PdAl3 (Pm-3m) by ML-DFT (r2SCAN) -> elastic constant (C12) 92 GPa
Co4Mg5La15 (Cm) by ML-DFT (r2SCAN) -> elastic constant (C12) 23 GPa
La12Y3NbCoPt6 (P4/mmm) by ML-DFT (r2SCAN) -> elastic constant (C12) 42 GPa
CsNa2Be6(FeO3)5 (C2) by ML-DFT (r2SCAN) -> elastic constant (C12) 80 GPa
MnPO3F·2H2O (P-1) by ML-r²SCAN+U -> elastic constant (C12) 31 GPa
Cr2NiTeO6 (C2/c) by ML-r²SCAN+U -> elastic constant (C12) 87 GPa
ZrMnAs (P-62m) by ML-DFT (r2SCAN) -> elastic constant (C12) 65 GPa
CoFe3In3Si (Pm) by ML-DFT (r2SCAN) -> elastic constant (C12) 67 GPa
SnCo2 (P4/nmm) by ML-DFT (r2SCAN) -> elastic constant (C12) 97 GPa
Np3Y12Te3O4 (R-3m) by ML-r²SCAN+rVV10 -> elastic constant (C12) 45 GPa
InAg2F5 (Immm) by ML-DFT (r2SCAN) -> elastic constant (C12) 47 GPa
Co2CuV (P4/mmm) by ML-DFT (r2SCAN) -> elastic constant (C12) 149 GPa